At the ML-HSE06+SOC level, the In0.5625Al0.4375As0.9375Sb0.0625/Al0.8125In0.1875P interface grown on GaAs0.75Sb0.25(001) shows a predicted second layer's gap of 1.82 eV.